Estimated by a model fitted to DFT

Formula; Space group; Case; Theory; Remark; Result
cuprite Cu2O; -; tungsten substituting for copper beside silver in place of one copper atom; ML-HSE06; shallow levels aren't counted; location of ε(0/-1) above the valence band edge 1.98 eV
monoclinic ZrO2; -; Ba on Zr's site next to Si on Zr's site; estimated HSE06; shallow levels aren't counted; 0/-2 thermodynamic level (from VBM) 1.89 eV
zinc-blende AlAs; -; vacant As site immediately neighbouring substitutional Fe on the Al site; estimated HSE06; shallow levels aren't counted; thermodynamic charge transition level (-1/-2) from the valence band 1.76 eV
bixbyite In2O3; -; Cu_In-S_O complex; ML-HSE06; shallow levels aren't counted; energy of the 0/-2 transition above the valence band top 2.41 eV
monoclinic HfO2; -; Sc substituting for Hf next to interstitial Ni; surrogate HSE06; shallow levels aren't counted; transition level above valence band (+2/+1) 1.37 eV
hexagonal La2O3; -; C at an O site next to an extra, interstitial Na atom; estimated HSE06; shallow levels aren't counted; +5/+3 charge-state transition energy above the VBM 2.81 eV
θ-Al2O3; -; Ca_Al-Mg_Al pair; ML-estimated HSE06; shallow levels aren't counted; transition level above valence band (+1/0) 0.39 eV
rutile SnO2; -; first-neighbour pair formed by the N_O substitutional defect and the F_i defect; surrogate HSE06; shallow levels aren't counted; +2/+1 level, VBM-referenced 1.11 eV
cubic Sc2O3; -; Cl_O-Cl_O complex; surrogate HSE06; shallow levels aren't counted; (+2/0) level measured from the valence band maximum 4.95 eV
3C-SiC; -; Ru occupying one C site next to the Sb_C substitutional defect; ML-predicted HSE06; shallow levels aren't counted; ε(+5/+4) − E_V 0.08 eV
cubic Y2O3; Ia-3; nearest-neighbor pair of interstitial O and a Co interstitial; estimated HSE06; shallow levels aren't counted; transition level for 0/-1 relative to the VBM 3.09 eV
HfZrO4; Pc; Hf_i interstitial beside substitutional Sc on the Hf sublattice, an ordered alloy; ML-HSE06; shallow levels aren't counted; (-1/-2) level measured from the valence band maximum 5.16 eV
α-quartz SiO2; -; substitutional antimony on the silicon sublattice next to a carbon interstitial; ML-predicted HSE06; shallow levels aren't counted; E(+2/+1) − E_VBM 1.53 eV
zircon-type HfSiO4; -; Al at a Si site next to I substituting for O; ML-estimated HSE06; shallow levels aren't counted; transition level above valence band (0/-2) 6.27 eV
cubic GaAs; -; complex of S on the As site and an As_i interstitial; surrogate HSE06; shallow levels aren't counted; energy of the +1/0 transition above the valence band top 0.3 eV
MgO; Fm-3m; nearest-neighbour pair of Cl at a site normally held by O and the Na-on-Mg substitution; ML-predicted HSE06; shallow levels aren't counted; +1/0 thermodynamic level (from VBM) 0.07 eV